Ag2CdGeTe2Se2 (C2) / ML-r2SCAN+rVV10 (remark: without LO-TO splitting) / top optical phonon: 257 cm⁻¹